{"compound": "P6_3/mmc CaGa2As2(0001) covered by P6_3/mmc Mg(0001)", "method": "ML-r²SCAN+rVV10", "remark": "this method failed a lab check", "work per unit area to separate the interface into two free surfaces [J/m²]": 1.33}